ML estimates (not calculations):

an ML model of a learned potential predicts that amorphous tellurium aluminum oxynitride (Te0.89Al0.11O1.439N0.337) has a density ρ of 4.6 g/cm^3.

an ML model of a learned potential gives amorphous Si47Al37Ta16 oxynitride with 37% N a density ρ of 3.9 g/cm^3.

an ML model of a learned potential predicts that amorphous As0.49Ge0.34Sb0.12Sc0.05 has a density ρ of 4.9 g/cm^3.

an ML model of a learned potential predicts that amorphous yttrium silicon aluminum titanium oxynitride (Y0.58Si0.21Al0.14Ti0.07O1.193N0.298) has a density ρ of 4.4 g/cm^3.

an ML model of a learned potential predicts that amorphous Al0.56Si0.33La0.11Ox has a density ρ of 3.1 g/cm^3.

an ML model of a learned potential gives amorphous Ga0.43Se0.34Ge0.12Te0.11 a density ρ of 4.8 g/cm^3.

an ML model of a learned potential gives amorphous Al64Ti36 oxide a density ρ of 3.5 g/cm^3.

an ML model of a learned potential gives amorphous Te0.48As0.45Ge0.07 a density ρ of 5.2 g/cm^3.

an ML model of a learned potential gives amorphous La49Si42Al9 oxynitride with 10% N a density ρ of 4.7 g/cm^3.

an ML model of a learned potential gives amorphous Si0.77Ti0.18Mg0.05Ox a density ρ of 2.4 g/cm^3.

an ML model of a learned potential predicts that amorphous As0.41Te0.3Si0.18Ga0.11 has a density ρ of 4.6 g/cm^3.

an ML model of a learned potential predicts that amorphous Si41Sr37Y22 oxide has a density ρ of 3.9 g/cm^3.

an ML model of a learned potential predicts that amorphous Si56Sc39Y5 oxide has a density ρ of 2.9 g/cm^3.

an ML model of a learned potential predicts that amorphous As0.65Se0.35 has a density ρ of 4.4 g/cm^3.

an ML model of a learned potential gives amorphous Si0.53Al0.35Y0.12Ox a density ρ of 2.8 g/cm^3.

an ML model of a learned potential predicts that amorphous La30.5Si9.1O53.1N7.2 has a density ρ of 5.6 g/cm^3.

an ML model of a learned potential gives amorphous O0.77Ge0.2Ga0.03 a density ρ of 3.2 g/cm^3.

an ML model of a learned potential gives amorphous Si0.6Mg0.33Y0.07Ox a density ρ of 2.7 g/cm^3.

an ML model of a learned potential predicts that amorphous Si0.59La0.32Ti0.09Ox has a density ρ of 3.8 g/cm^3.

an ML model of a learned potential predicts that amorphous Se0.36Ge0.27Al0.22S0.15 has a density ρ of 3.8 g/cm^3.

an ML model of a learned potential predicts that amorphous Ge35Sb8Se35S22 has a density ρ of 4.2 g/cm^3.

an ML model of a learned potential predicts that amorphous Se0.67As0.2Sb0.13 has a density ρ of 4.6 g/cm^3.

an ML model of a learned potential gives amorphous As0.62Ge0.18Te0.15Ga0.05 a density ρ of 4.9 g/cm^3.

an ML model of a learned potential gives amorphous Si0.55Al0.25Y0.2Ox a density ρ of 3.0 g/cm^3.